Within ML-r2SCAN+rVV10, C5H5BF3NO (space group P-1) is found to have a B_0 of 15.8 GPa.